Output of a DFT surrogate (not first-principles results).

We ran ML-r2SCAN on Sr5Ga2Sn in I4/mcm and found that its ħω_p (max) is 1.86 eV.